Surrogate-model predictions

At the ML-r2SCAN meta-GGA level, S diffusing interstitially in ZrSiO4 (No. 141) (zircon-type, q=0) shows a migration barrier of 0.55 eV.
At the ML-predicted HSE06 hybrid DFT level, a complex of interstitial vanadium and substitutional Cu on the Y site in cubic Y2O3 (remark: shallow levels aren't counted) shows a (+2/+1) thermodynamic transition level above the valence band edge of 1.63 eV.
According to ML-predicted HSE06 hybrid DFT, a complex of substitutional La on the In site and substitutional La on the In site (LaIn–LaIn) in bixbyite In2O3 has an Eb (positive if bound) for (La_In–La_In)^• from La_In^× + La_In^• of 0.16 eV.
According to surrogate HSE06 hybrid DFT, a complex of substitutional Si on the N site and substitutional Ca on the Ga site (SiN–CaGa) in wurtzite GaN (No. 186) (remark: shallow levels aren't counted) has a (0/−1) thermodynamic transition level above the valence band edge of 1.64 eV.
At the ML-estimated HSE06 hybrid DFT level, a complex of substitutional Be on the Si site and substitutional B on the Si site (BeSi–BSi) in 3C-SiC shows an Eb (positive if bound) for (B_Si–Be_Si)′′ from B_Si′ + Be_Si′ of -0.21 eV.
At the estimated HSE06 hybrid DFT level, a complex of substitutional Ta on the Al site and substitutional F on the O site (TaAl–FO) in rhombohedral LaAlO3 shows an Eb (positive if bound) for neutral pair from neutral constituents of 0.39 eV.
According to surrogate HSE06 hybrid DFT, a complex of interstitial vanadium and substitutional Ba on the B site in c-BAs (remark: shallow levels aren't counted) has a (0/−1) thermodynamic transition level above the valence band edge of 1.77 eV.
According to surrogate r2SCAN meta-GGA, Pt migration by the vacancy mechanism in TaC (Fm-3m) (rock-salt, on C's site, paired with a vacancy of C) has a migration barrier of 4.12 eV.